In place of calculations or measurements, all entries below give a machine-learned model's estimate of what the named method would yield. Some random noise has been added.

Here the pair binding energy (neutral defects, > 0 is attractive) for C on the O site complexed with a vanadium interstitial defect in o-HfO2 (Pca2_1) is given by ML-estimated HSE06 as 5.4 eV.
The short answer is that the ML-estimated HSE06 complex binding energy (> 0 is attractive) for neutral defects for N on Ge's site next to Sn on Si's site in zinc-blende SiGe (F-43m, an ordered alloy) is 0.7 eV.
If you need the incremental binding energy (separate cluster and interstitial minus the combined complex, all neutral) for a single Ag interstitial held at a monovacancy with three Ga substituted in its first shell in diamond-cubic germanium (Fd-3m), ML-estimated HSE06 gives 3.6 eV.
For In_{Si}-Bᵢ in silicon, the Eb (energy cost of separating the pair) for neutral pair from neutral constituents at the ML-estimated HSE06 level of theory is 1.9 eV.
The table lists the ML-estimated HSE06 neutral-interstitial binding energy for diamond cubic Si containing an extra Fe atom between lattice sites attached to the Al4V complex as 2.6 eV.
The ML-estimated HSE06 number for the E_bind (neutral defects, positive = bound) of the complex formed by calcium substituting for silicon and a manganese interstitial defect in zinc blende SiGe (F-43m, no. 216, ordered alloy) is about 2.33 eV.
Property: interfacial segregation energy; system: a substitutional Sn atom sitting between the Zn0.7Zr0.3O1.3 film and the Si(001) surface (remark: an idealized interface; a learned potential made the glass); ML-estimated r2SCAN value: 0.1 eV.
For the Cr-B pair (Cr_i–B_Si) in zinc-blende SiGe (alloy in an ordered configuration), the binding energy (positive if they attract) (between neutral defects) expected from ML-estimated HSE06 is 1.7 eV.
In ML-estimated HSE06, the E_b for neutral defects (> 0 is attractive) associated with a complex of barium on a lattice site and fluorine on a lattice site in silicon-I is about 3.91 eV.
With exchange and correlation described by ML-estimated r2SCAN+rVV10, the work of separation (relaxed separated slabs minus the joined interface, per unit area, with the impurity on its preferred side) for Sr(111)/V2C(111) with 13.5 atoms/nm² of B between film and substrate (remark: this method has passed no lab check, and failed one on pairs that react) is 2.4 J m⁻².
Property: work of separation (relaxed, with the impurity staying on whichever surface gives the lower energy); system: the Cu(001)-on-Si2N2O(010) interface carrying 8.7 atoms of H per square nanometre (remark: this method failed its lab check); ML-estimated r2SCAN+rVV10 value: 1.29 J m⁻².
Evaluating the binding energy (positive if they attract) (between neutral defects) for Bi on Si's site next to interstitial Cr in zinc-blende SiGe (F-43m, an ordered alloy) with ML-estimated HSE06 gives -0.4 eV.
Within ML-estimated HSE06, the binding energy of the complex for neutral pair from neutral constituents (> 0 is attractive) for a substitutional lanthanum dopant neighboring a substitutional sulfur dopant in diamond cubic Si (Fd-3m, No. 227) comes to 2.8 eV.
In the case of diamond cubic silicon (Fd-3m) containing the Li interstitial attached to a cluster of four Se substituted next to a vacancy, the capture energy (drop in energy on adding one neutral interstitial to the neutral cluster) from ML-estimated HSE06 is 1.2 eV.
The relaxed separation work (lower of the values for leaving the impurity on the film or on the substrate) that ML-estimated r2SCAN assigns to the TiN(001)/polar orthorhombic hafnia-type HfO2(100) interface after the addition of 0.42 ML of S (remark: not checked against measurements) is 0.2 J m⁻².
